Every entry in this file is a machine-learned estimate of what the listed functional would return, not a calculated or measured result. Some random noise has been added.

The surrogate HSE06 prediction for the binding energy (neutral pair relative to its separate neutral parts, positive if bound) of a single Se vacancy paired with O on the Se sublattice at nearest-neighbour distance in monolayer MoSe2 is about 0.8 eV.
If surrogate HSE06 is used for one Sb atom in place of a host Ga atom with Co at a site normally held by Ga as its nearest neighbour in wurtzite GaN, the resulting pair binding energy (energy of the isolated neutral defects minus that of the neutral pair) is 0.66 eV.
For the Y(0001)/β-YF3-type YF3(010) stack with 5.4 atoms of C per square nanometre between the layers (remark: not checked against measurements), the interfacial work of separation (both surfaces relaxed, impurity retained by the one that binds it more strongly) at the surrogate r2SCAN level of theory is 0.9 J/m2.
Within the surrogate r2SCAN approximation, the segregation energy (dopant energy at the best interface site minus that inside the semiconductor) for the C_i defect sitting between the RhSi (FeSi type) film and the Si(001) surface (remark: an idealized interface) takes the value -2.0 eV.
Surrogate r2SCAN puts the work of separation after relaxation for an interface holding 0.60 ML of F between In(101) and rhombohedral MoB2-type MoB2(10-14) (remark: not checked against measurements) at about 1.0 J/m2.
The surrogate r2SCAN+rVV10 value of the separation energy per unit area (after relaxation, impurity kept on the side that minimizes the energy) for the Sn(100)/Li2O(111) (antifluorite structure) stack with 3.4 atoms/nm² of F between the layers (remark: this method failed a lab check: a work of adhesion's change between two substrates) is about 0.46 J/m².
Evaluating the relaxed separation energy per unit area for a layer of Cd(0001) on a substrate of polar orthorhombic hafnia-type HfO2(110) with 1.3e15 atoms/cm² of H sandwiched between them (remark: this method failed a lab check: a work of adhesion's change between two substrates) with surrogate r2SCAN+rVV10 gives 0.3 J/m².
What does surrogate r2SCAN give for the segregation energy (energy change on moving the dopant from inside the semiconductor to its most stable interface site) of the amorphous SiO1.22N0.52/Si(001) heterointerface hosting one Co atom in an interstitial position (remark: an idealized interface; a learned potential made the glass)? -0.4 eV.
The short answer is that the surrogate r2SCAN segregation energy (minimum dopant energy over interface sites minus its energy within the semiconductor) for an interface between HfMo2 and Si(001) containing an extra Ta atom between lattice sites (remark: an idealized interface) is -3.77 eV.
The surrogate HSE06 number for the interstitial detachment energy (cost of moving the added interstitial far from the cluster, all species neutral) of the defect in germanium made by adding the Pt_i defect to a complex of one vacancy and four In on adjoining lattice sites is about 1.3 eV.
This section concerns an extra F atom between lattice sites at the Si(001) face beneath a layer of amorphous ErLaO3 (remark: an idealized interface; a learned potential made the glass), whose dopant segregation energy (best interface site relative to the semiconductor interior, negative if the interface is preferred) in surrogate r2SCAN is -1.9 eV.
Question: For the Au(111)/Ti-ended PbTiO3(100) (tetragonal perovskite structure) boundary decorated with 3.1 atoms of B per square nanometre (remark: this method failed a lab check: a work of adhesion's change between two substrates), what is the relaxed separation work (lower of the values for leaving the impurity on the film or on the substrate) in surrogate r2SCAN+rVV10? Answer: 1.6 J/m².
Checked the surrogate HSE06 pairing energy (isolated neutral defects minus neutral pair, positive if bound) for substitutional Pt on the Ge site adjacent to the Zr interstitial in SiGe, ordered as zinc blende (the real alloy is random) and got 1.7 eV.
The surrogate r2SCAN number for the interfacial dopant segregation energy of Ge occupying one Si site at the interface that Si(111) forms with Al (fcc) (remark: an idealized interface) is 0.2 eV.
